Task: estimate the ML-r2SCAN+rVV10 result for a (0001) slab of dilithium selenide (space group P-3m1, #164).
Answer: ionisation energy 4.41 eV

Q: What does ML-r²SCAN give for Pt<sub>2</sub>NiCo (space group P4/mmm, #123)?
A: The predicted bandgap energy is 0.00 eV.

Task: estimate the ML-r2SCAN+rVV10 result for In<sub>24</sub>CuAs<sub>7</sub>Se<sub>48</sub> (space group P1, #1).
Answer: rigidity modulus 11.1 GPa

Q: What does ML-r²SCAN give for WPt4Cu3 (space group I4/mmm)?
A: The rigidity modulus is 89 GPa.

Task: estimate the ML-r2SCAN+rVV10 result for a cubic Cs<sub>2</sub>PbCl<sub>6</sub>(111)/tetragonal CuInSe<sub>2</sub>(101) junction (remark: this method failed a lab check).
Answer: separation work 0.47 J/m^2

Task: estimate the ML-r2SCAN with HSE06 band edges result for antisite Ag on the Na sublattice in AgNaCO<sub>3</sub> (space group P2<sub>1</sub>/c, #14) (remark: further charges may be stable).
Answer: (+/0) defect level above the top of the valence band 0.73 eV

Q: What does ML-r²SCAN give for La-doped Ag at 600 K?
A: The segregation free energy at grain boundaries (ΔF<sub>seg</sub>) is -0.93 eV.

Task: estimate the ML-r2SCAN+rVV10 result for a (01-18) slab of AuSc<sub>4</sub>As<sub>3</sub> (space group R-3m, #166).
Answer: vacuum work function 3.90 eV

Q: What does ML-r2SCAN+rVV10 with HSE06 band edges give for antisite P on the Si sublattice in Zn<sub>8</sub>Ge<sub>4</sub>Si<sub>4</sub>AsP<sub>15</sub> (space group P1, #1) (in the growth that favours it most) (remark: further charges may be stable)?
A: The E<sub>form</sub> (E<sub>F</sub> at midgap) is 0.97 eV.

Q: What does ML-r2SCAN, quasi-harmonic to first order give for SmTa26C27 (space group P-3m1)?
A: The r2SCAN-calculated average linear thermal expansivity at T = 300 K is 6.2 10⁻⁶/K.

Task: estimate the ML-r²SCAN result for a (100) slab of strontium nitride fluoride (space group Fd-3m, #227) (from the bulk band edges).
Answer: ionisation energy 2.50 eV

Task: estimate the ML model of the study of adsorption in HSE06 (starting from r2SCAN's structures) result for the (010) surface of ErAu2 (space group Cmmm).
Answer: energy of adsorption of OH from the Heyd–Scuseria–Ernzerhof (HSE06) functional -0.99 eV

Q: What does ML-r2SCAN+rVV10 give for a (110) slab of Sn<sub>2</sub>Na<sub>2</sub>Se<sub>5</sub> (space group Cmcm, #63)?
A: The ionisation energy is 5.51 eV.

Task: estimate the ML-r2SCAN+D3 result for glassy Se<sub>0.56</sub>As<sub>0.34</sub>Sb<sub>0.1</sub> (remark: a learned potential made the glass).
Answer: predicted band gap excluding tail states 1.62 eV

Q: What does an ML model of a dielectric-dependent hybrid with spin–orbit coupling give for the junction between β-Al<sub>1.5</sub>In<sub>0.25</sub>Ga<sub>0.25</sub>O<sub>3</sub> and β-Al<sub>0.5</sub>In<sub>0.5</sub>GaO<sub>3</sub>, coherently strained to (−201)-oriented β-Al<sub>0.25</sub>Ga<sub>1.75</sub>O<sub>3</sub> (remark: this method failed a lab check)?
A: The CBO (β-Al<sub>0.5</sub>In<sub>0.5</sub>GaO<sub>3</sub> relative to β-Al<sub>1.5</sub>In<sub>0.25</sub>Ga<sub>0.25</sub>O<sub>3</sub>) is -0.92 eV.

Task: estimate the ML-r²SCAN result for Ni<sub>5</sub>Co (space group C2/m, #12).
Answer: predicted bandgap energy 0.00 eV

Q: What does ML-r²SCAN give for BePt<sub>6</sub>Ir<sub>2</sub>Si<sub>3</sub> (space group F-43m, #216)?
A: The bulk modulus K is 251 GPa.

Task: estimate the ML-r²SCAN result for SrBrCl (space group F-43m, #216).
Answer: bulk modulus K 32.5 GPa

Task: estimate the ML-r²SCAN result for amorphous SiO2/HfO2 with an oxide layer of 75% Ag and 25% Ti (remark: a learned potential made the glass; this method failed a lab check; the HfO2 is largely crystalline).
Answer: ΔV<sub>th</sub> -0.859 V

Q: What does ML-r2SCAN+rVV10 with HSE06 band edges give for monoclinic LaNbO<sub>4</sub>(010) contacted by hexagonal VP(10-10) (remark: this method failed a lab check)?
A: The n-type SBH is 1.11 eV.

Q: What does ML-r2SCAN+rVV10 with HSE06 band edges give for Im-3m Ta(110) on I4/mcm CsN3(112) (remark: this method failed a lab check)?
A: The n-type SBH is 1.74 eV.

Task: estimate the ML-r²SCAN result for Ir<sub>2</sub>La<sub>2</sub>BaH<sub>12</sub>Te (space group C2/m, #12).
Answer: hole effective mass m<sub>p</sub>* 1.35 m0

Q: What does ML-r²SCAN give for Ca₇Sr₄LiON₇ (space group P3m1, no. 156)?
A: The rigidity modulus is 32.1 GPa.

Task: estimate the ML-r2SCAN+rVV10 result for a hexagonal Ti<sub>3</sub>Al(0001)/TiO<sub>2</sub>(100) (P4<sub>2</sub>/mnm) junction (remark: this method failed a lab check).
Answer: separation work 3.11 J/m^2

Q: What does ML-r2SCAN with HSE06's shift give for glassy silicon aluminum yttrium oxynitride (Si<sub>0.56</sub>Al<sub>0.29</sub>Y<sub>0.15</sub>O<sub>1.407</sub>N<sub>0.248</sub>) (remark: a learned potential made the glass; this method failed a lab check)?
A: The predicted Tauc band gap is 5.58 eV.

Q: What does ML-r²SCAN give for Mn<sub>9</sub>Cr<sub>2</sub>Hf (space group P4/mmm, #123)?
A: The rigidity modulus is 61 GPa.

Task: estimate the ML-r2SCAN+rVV10 with HSE06 band edges result for tetragonal Bi<sub>2</sub>O<sub>2</sub>Se(103) grown on monoclinic Ba<sub>3</sub>As<sub>14</sub>(010).
Answer: VBO (Bi<sub>2</sub>O<sub>2</sub>Se relative to Ba<sub>3</sub>As<sub>14</sub>) -0.31 eV

Task: estimate the ML-r2SCAN+rVV10 result for K3Y3ZrInAsSe11 (space group R-3m).
Answer: conduction-band effective mass 0.50 m0

Q: What does ML-r2SCAN with hybrid band edges give for a P<sub>0.8</sub>Ga<sub>0.2</sub>O<sub>2.3</sub> gate dielectric on GaN (remark: a learned potential made the glass; this method failed a lab check)?
A: The ΔE<sub>c</sub> (P<sub>0.8</sub>Ga<sub>0.2</sub>O<sub>2.3</sub> minus GaN) is 4.30 eV.

Task: estimate the ML-r²SCAN result for a (100) slab of cobalt(II,III) sulfide (space group Pm-3m, #221).
Answer: surface energy 0.73 J/m^2

Task: estimate the ML-r2SCAN+D3 result for glassy Ga<sub>0.47</sub>Te<sub>0.41</sub>Si<sub>0.12</sub> (remark: a learned potential made the glass).
Answer: predicted band gap excluding tail states 1.39 eV

Q: What does ML-r²SCAN give for MoTi<sub>7</sub>N<sub>8</sub> (space group P-1, #2)?
A: The bulk modulus K is 295 GPa.